Values estimated by a neural network for possibly hypothetical materials (not simulated directly)

Within ML-r2SCAN, Al2Cu3Ca2 (C2/m) is found to have a plasma frequency of 4.5 eV.

BaAuNa (Imm2) was studied in an ML model of the bands' velocities (r2SCAN, with PBEsol's spin-orbit correction), where its ħω_p (r²SCAN) equals 2.8 eV.

Within ML-r2SCAN, Hf2N (P42/mnm) is found to have a ħω_p (r²SCAN) of 4.3 eV.

Within ML-r2SCAN, Zr3Pd2IrSc3 (P-62m) is found to have a plasma frequency of 2.6 eV.

Within ML-r2SCAN, La2Cu4GaGe3 (P-4m2) is found to have a plasma frequency of 4.6 eV.

Ni2RhCa8 (Cm) was studied in ML-r2SCAN, where its plasma frequency equals 2.2 eV.

Au3Pd4Ir3NbS (R-3m) was studied in ML-r2SCAN, where its plasma frequency equals 3.9 eV.

Pb3Sc5Zr10O11 (P-6m2) was studied in ML-r2SCAN, where its plasma frequency equals 2.5 eV.